We used a machine-learned model to estimate what the named method would give for every value below; these are not calculations or measurements. Some random noise has been added.

Turning to interstitial F next to interstitial Zr in diamond-cubic Ge (Fd-3m), the ML-HSE06 hybrid DFT binding energy Eb (positive means attraction) for neutral pair from neutral constituents amounts to 1.5 eV.
Note that the ML-r2SCAN meta-GGA dopant segregation energy for a substitutional N atom at the CoSi (FeSi type)/Si(110) interface (remark: an idealized interface) is -1.5 eV.
The ML-r2SCAN+rVV10 data give the work of separation for α-MoB-type MoB(112) covered first with C at a dose of 8.7e14 cm^-2 and then with Au(111) (remark: this method has passed no lab check, and failed one on pairs that react) as about 1.4 J/m2.
The ML-r2SCAN+rVV10 relaxed work of separation (impurity left on the energetically preferred surface) for In(101) in contact with B-terminated aluminium diboride-type VB2(0001) across an interface containing Cl impurities at 5.8e14 cm⁻² (remark: this method has passed no lab check, and failed one on pairs that react) is 1.59 J/m2.
For Ni(001) on TaN(001) (rock salt type) with Cl at 6.2 atoms per nm² where the two meet (remark: this method has passed no lab check, and failed one on pairs that react), the impurity-modified work of separation at the ML-r2SCAN+rVV10 level of theory is 1.1 J/m2.
Result for substitutional B on the Si site in the interfacial region of NbSi2/SiGe(001) (remark: an idealized interface), ML-r2SCAN meta-GGA level, solute segregation energy (energy with the dopant at its preferred interface site less that with it in the semiconductor): about -0.2 eV.
For the O-Co pair (O_Ge–Co_i) in diamond-cubic germanium (Fd-3m), the binding energy (positive if they attract) (between neutral defects) expected from ML-HSE06 hybrid DFT is 1.89 eV.
If ML-HSE06 hybrid DFT is used for a H dopant on an As site next to the Zn interstitial in CuAu-I ordered In0.5Ga0.5As (ordered alloy), the resulting complex binding energy (neutral pair from neutral constituents, > 0 is attractive) is 1.7 eV.
For the relaxed work of separation of CuAu(101) in contact with α-MoB-type MoB(112) across an interface containing Mg at 0.58 monolayer coverage (remark: this method has passed no lab check, and failed one on pairs that react), ML-r2SCAN+rVV10 yields 2.82 J/m2.
Using ML-HSE06 hybrid DFT, we find that the binding energy (positive means attraction) for neutral defects for a vacancy of O next to Ba on Ti's site in anatase TiO2 (I41/amd) is 5.97 eV.
Based on ML-r2SCAN meta-GGA, the segregation energy per atom (most stable interface position minus a position inside the semiconductor) for the alpha-FeSi2 (tetragonal)/Ge(001) heterointerface hosting a single Hf interstitial (remark: an idealized interface) is estimated at -3.8 eV.
ML-r2SCAN meta-GGA solute segregation energy (energy with the dopant at its preferred interface site less that with it in the semiconductor) for an extra Na atom between lattice sites at the junction of ZrGe2 and SiGe(110) (remark: an idealized interface): -1.4 eV.
The ML-HSE06 hybrid DFT prediction for the E_b (neutral pair from neutral constituents, positive = bound) of a nearest-neighbor S_Sb–Cd_Ga pair in GaSb-I is about 1.5 eV.
With the ML-r2SCAN+rVV10 functional, the work of separation after relaxation for a film of TiN(001) on molybdenum disilicide-type WSi2(001) with 1/2 ML of Cl at the interface (remark: this method has passed no lab check, and failed one on pairs that react) works out to about 2.7 J/m2.
Modelling a single CV defect in elemental silicon (Si) after capturing an interstitial Au atom with ML-HSE06 hybrid DFT, one finds that the sequential binding energy (energy with which the preformed neutral cluster holds one further neutral interstitial) is 5.6 eV.
As for an interface holding 5.2e14 atoms/cm² of B between Rh(111) and delafossite-type PtCoO2(11-20) (remark: this method has passed no lab check, and failed one on pairs that react), the relaxed adhesion energy (work per area to split the interface, minimized over which surface keeps the impurity) with ML-r2SCAN+rVV10 comes out at 3.0 J/m2.
The ML-HSE06 hybrid DFT result for the complex binding energy (sum of the two neutral formation energies minus that of the neutral pair) of a single P atom replacing S and one Bi atom in place of a host S atom in adjacent positions in the single-layer WS2 lattice is 1.0 eV.
Applied to a pair made of a Sr substitutional on Ge and an Au substitutional on Si in zinc-blende SiGe (F-43m, ordered arrangement of the alloy atoms), ML-HSE06 hybrid DFT gives the binding energy E_b for neutral defects (positive = bound) as 1.74 eV.
